Estimated by a model fitted to DFT

- W(100) [Pm-3n] on top of cubic KH(100): ML-estimated r²SCAN+rVV10 (remark: this method failed a lab check: work of separation) interfacial work of separation 1.24 J/m^2
- orthorhombic GdScO3(100) on top of monoclinic Bi2In4S9(001): ML-estimated r²SCAN+rVV10 interfacial work of separation 1.08 J/m^2
- tetragonal CuGaSe2(110) on top of cubic Rb2Se(110): ML-estimated r²SCAN+rVV10 interfacial work of separation 0.7 J/m^2
- monoclinic MgMoO4(110) on top of tetragonal MgSiAs2(110): ML-estimated r²SCAN+rVV10 interfacial work of separation 0.65 J/m^2
- cubic LuPd(110) on top of orthorhombic Nb2B3(111): ML-estimated r²SCAN+rVV10 interfacial work of separation 3.31 J/m^2
- HfSi2(101) covered by Pb(111): ML-estimated r²SCAN+rVV10 (remark: this method has passed no lab check, and failed one on pairs that react) interfacial work of separation 1.32 J/m^2
- cubic DyH2(111) on top of hexagonal SrAg5(0001): ML-estimated r²SCAN+rVV10 interfacial work of separation 1.55 J/m^2
- Pm-3n W(110) on P63/mmc Pt2Si3(0001): ML-estimated r²SCAN+rVV10 interfacial work of separation 4.32 J/m^2
- cubic Li(100) on top of cubic LaPt2(100): ML-estimated r²SCAN+rVV10 interfacial work of separation 2.12 J/m^2
- trigonal ZrS2(0001) on top of cubic Ge(111): ML-estimated r²SCAN+rVV10 interfacial work of separation 0.62 J/m^2
- orthorhombic Cu3Al(001) on top of cubic Cu(100): ML-estimated r²SCAN+rVV10 interfacial work of separation 3.27 J/m^2
- monoclinic TaSb2(10-1) on top of orthorhombic Ba3P4(010): ML-estimated r²SCAN+rVV10 (remark: this method failed a lab check: work of separation) interfacial work of separation 0.88 J/m^2
- orthorhombic HfSi(210) on top of orthorhombic GdScO3(110): ML-estimated r²SCAN+rVV10 (remark: this method failed a lab check: work of separation) interfacial work of separation 1.67 J/m^2
- orthorhombic Ni2Ge(001) on top of tetragonal SnO(001): ML-estimated r²SCAN+rVV10 (remark: this method failed a lab check: work of separation) interfacial work of separation 1.74 J/m^2
- cubic Na(111) on top of orthorhombic AlInN2(100) [wurtzite (11-20)]: ML-estimated r²SCAN+rVV10 (remark: this method failed a lab check: work of separation) interfacial work of separation 1.19 J/m^2
- hexagonal Ti(0001) on top of tetragonal CaHCl(001): ML-estimated r²SCAN+rVV10 (remark: this method failed a lab check: work of separation) interfacial work of separation 0.59 J/m^2
- tetragonal TiH2(101) on top of hexagonal ScB2(0001): ML-estimated r²SCAN+rVV10 interfacial work of separation 5.45 J/m^2
- cubic Co2MnGa(100) on top of rhombohedral LiPb(10-11): ML-estimated r²SCAN+rVV10 interfacial work of separation 2.26 J/m^2
- cubic Mo3Ga(110) on top of cubic Sc2O3(110): ML-estimated r²SCAN+rVV10 (remark: this method failed a lab check: work of separation) interfacial work of separation 2.02 J/m^2
- R-3m Y2C(0001) on Cmce CoGe2(111): ML-estimated r²SCAN+rVV10 interfacial work of separation 2.75 J/m^2
- tetragonal Pt2Si(112) on top of cubic PrH2(111): ML-estimated r²SCAN+rVV10 interfacial work of separation 2.35 J/m^2
- hexagonal Be(0001) on top of tetragonal BiOI(001): ML-estimated r²SCAN+rVV10 (remark: this method failed a lab check: work of separation) interfacial work of separation 0.17 J/m^2
- cubic K3OI(100) on top of cubic NaI(100): ML-estimated r²SCAN+rVV10 interfacial work of separation 0.42 J/m^2
- cubic VIr3(110) on top of cubic Na2Se(110): ML-estimated r²SCAN+rVV10 (remark: this method failed a lab check: work of separation) interfacial work of separation 1.54 J/m^2